# Estimates from a network trained on simulations for materials that may not exist

Formula, Symmetry, Theory, Remark, Result
V2AlC on diamond(001), -, ML-r²SCAN, -, areal energy density of the interface 2.67 J/m²
single-layer PbI2 contacted by AuIn2(111), -, ML-r2SCAN+rVV10 with HSE06 band edges, this method failed a lab check, ΦBn -0.10 eV
B13H14Ge2O2, P-1, ML-r2SCAN+rVV10, -, electron effective mass 4.1 m0
Ca2LaFeTeO10, R-3m, ML-r2SCAN+U, -, optical dielectric constant 4.38